{"formula": "Cu1 Ni1 O4 Ti1", "sg": "Imma, no. 74", "xc": "ML-r²SCAN+U", "gap slope with pressure [meV/GPa]": -7}
{"formula": "GdPuO4", "sg": "Pc", "case": "at 300 K", "xc": "ML-r2SCAN meta-GGA", "isochoric heat capacity [MJ/(m³ K)]": 2.58}
{"formula": "Ca1 Ge4 Pt15", "sg": "P4/mmm, no. 123", "xc": "ML-r2SCAN meta-GGA", "interband ε2 (1.5 eV)": 32.7}
{"formula": "ordered Sr2ZrSn0.5Ge0.5O6", "sg": "P2_1, no. 4", "xc": "ML-r2SCAN meta-GGA", "distance to the next valence band [eV]": 0.003}